Surrogate-model predictions for possibly hypothetical materials (not first-principles results).

[ML-DFT-r2SCAN] Sc₁₆ZnTe₃C₃S₉ in No. 115, (112) slab: surface energy = 0.88 J m-2
[ML-r²SCAN+rVV10] Pnma LaRhO3(110) on R-3m KLaTe2(0001) (remark: this method failed a lab check): separation work = 1.18 J m-2
[ML-DFT-r2SCAN] Hf₂Ge in No. 140, (112) slab: surface energy = 2.15 J m-2
[ML-DFT-PBEsol] Sr₂AuO₃ in No. 12, (010) slab: surface energy = 0.78 J m-2
[ML-r²SCAN+rVV10 with HSE06 band edges] ThRh₃ (110) [Pm3̄m]/GeSe (100) [Pnma] interface (remark: this method failed a lab check): n-type SBH = 0.53 eV
[ML-r²SCAN with HSE06 band edges] RaBi2O4 in C2/c, V on Bi's site (remark: further charges may be stable): transition level ε(0/-1) measured from the VBM = 3.33 eV
[ML-DFT-r2SCAN] FrCeS₂ in No. 13: electron effective mass m* = 2.11 m_0
[ML-r²SCAN on a learned potential's paths] Fe₃MgPd₂ in No. 123, magnesium vacancy hopping, path: the easiest: E_mig = 0.79 eV
[ML-DFT-PBEsol] CsYCu₂OI₄ in No. 10: bulk modulus K = 15.2 GPa
[ML-DFT-PBEsol] Th₅Zr₁₀Si₂GeSe₁₂ in No. 87, (121) slab: surface energy = 0.96 J m-2
[ML-DFT-r2SCAN] melt-quenched amorphous Nb₂O₅-ZrO₂-TiO₂ (33.3 mol% Nb₂O₅ and 32 mol% TiO₂, balance ZrO₂) (remark: a learned potential made the glass): dielectric constant κ (static) = 24.9
[ML-DFT-r2SCAN] Sc₃₁Bi₂₉O in No. 8, (101̄) slab: r²SCAN adsorption energy of H = -0.39 eV